# Predictions of a model fitted to DFT for known or invented materials

Formula & Method & n-type Schottky barrier [eV] \\
\hline
Pb(111) on Zr-ended SrZrO3(101) (orthorhombic perovskite structure) & ML-r2SCAN+rVV10 with HSE06 band edges & 1.98 \\
Sb(0001)/Y$_2$O$_3$(110) (bixbyite type) interface & ML-r2SCAN+rVV10 with HSE06 band edges & 3.21 \\
RuAl(110)/In$_2$O$_3$(01$\bar{1}$2) (corundum structure) interface & ML-r2SCAN+rVV10 with HSE06 band edges & -0.39 \\
Cd(0001)/ZnWO$_4$(010) (wolframite type) interface & ML-r2SCAN+rVV10 with HSE06 band edges & 0.45 \\
Sn(100)/Ca-ended CaZrO$_3$(010) (orthorhombic perovskite type) interface & ML-r2SCAN+rVV10 with HSE06 band edges & 1.70 \\
Pb(001)/Sr-ended SrSnO$_3$(010) (orthorhombic perovskite type) interface & ML-r2SCAN+rVV10 with HSE06 band edges & 0.60 \\
Ce(001)/WO$_3$(001) (monoclinic tungsten trioxide type) interface & ML-r2SCAN+rVV10 with HSE06 band edges & 0.00 \\
Cu(001)/Ga$_2$O$_3$(100) (β-gallia structure) interface & ML-r2SCAN+rVV10 with HSE06 band edges & 0.43 \\
La(111)/LaInO$_3$(010) (orthorhombic perovskite type) interface & ML-r2SCAN+rVV10 with HSE06 band edges & 0.88 \\
Ag(111)/BN(0001) (layered boron nitride structure) interface & ML-r2SCAN+rVV10 with HSE06 band edges & 2.97 \\
Ir(111)/CaWO$_4$(001) (scheelite type) interface & ML-r2SCAN+rVV10 with HSE06 band edges & 1.72 \\
Ni(111)/Zr-ended CaZrO$_3$(010) (orthorhombic perovskite type) interface & ML-r2SCAN+rVV10 with HSE06 band edges & 2.45 \\
Co(0001)/SrF$_2$(111) (fluorite type) interface & ML-r2SCAN+rVV10 with HSE06 band edges & 3.45 \\
Zr(0001)/MgF$_2$(101) (rutile type) interface & ML-r2SCAN+rVV10 with HSE06 band edges & 2.49 \\
Na(110)/Sr-ended SrHfO$_3$(010) (orthorhombic perovskite type) interface & ML-r2SCAN+rVV10 with HSE06 band edges & 1.81 \\
Rh(001) on Y2O3(110) (bixbyite structure) & ML-r2SCAN+rVV10 with HSE06 band edges & 2.64 \\
TiN(001)/ZrO$_2$($\bar{1}$11) (baddeleyite structure) interface & ML-r2SCAN+rVV10 with HSE06 band edges & 0.95 \\
CuPd(110)/ThO$_2$(111) (fluorite type) interface & ML-r2SCAN+rVV10 with HSE06 band edges & 2.87 \\
K(110)/MgTiO$_3$(0001) (ilmenite type) interface & ML-r2SCAN+rVV10 with HSE06 band edges & 0.61 \\
Re(0001)/ZrO2-ended BaZrO$_3$(001) (cubic perovskite type) interface & ML-r2SCAN+rVV10 with HSE06 band edges & 1.56 \\
Cu(001)/BaO(110) (rock salt type) interface & ML-r2SCAN+rVV10 with HSE06 band edges & 0.76 \\
Ti(0001)/Si$_2$N$_2$O(110) (sinoite type) interface & ML-r2SCAN+rVV10 with HSE06 band edges & 3.30 \\
Pd(111)/TiO$_2$(001) (anatase structure) interface & ML-r2SCAN+rVV10 with HSE06 band edges & 0.67 \\
W(110) on K-ended KMgF3(001) (cubic perovskite structure) & ML-r2SCAN+rVV10 with HSE06 band edges & 5.56 \\
Ga(010)/CdF$_2$(110) (fluorite type) interface & ML-r2SCAN+rVV10 with HSE06 band edges & 0.24 \\
Na(110)/ZrO$_2$(101) (tetragonal zirconia structure) interface & ML-r2SCAN+rVV10 with HSE06 band edges & 0.57 \\
Fe(110)/La-ended La$_2$SiO$_5$(010) (X1 oxyorthosilicate type) interface & ML-r2SCAN+rVV10 with HSE06 band edges & 2.15 \\
Ir(001)/SiC(110) (zinc blende structure) interface & ML-r2SCAN+rVV10 with HSE06 band edges & 0.91 \\
V(110)/BaO(110) (rock salt type) interface & ML-r2SCAN+rVV10 with HSE06 band edges & -0.21 \\
Mo(110)/BaO-ended BaZrO$_3$(001) (cubic perovskite type) interface & ML-r2SCAN+rVV10 with HSE06 band edges & 1.01 \\
Pb(001)/Na$_2$O(111) (antifluorite type) interface & ML-r2SCAN+rVV10 with HSE06 band edges & 2.29 \\
Re(0001) on KCl(110) (rock salt structure) & ML-r2SCAN+rVV10 with HSE06 band edges & 2.49 \\